Estimated by a model fitted to DFT

ML-predicted HSE06 run on monoclinic ZrO2 (P21/c), O_i interstitial beside aluminum at a zirconium site finished: binding energy (positive if they attract) (Al_Zr(-1) + O_i(+1) → Al_Zr–O_i(0)) = 1.13 eV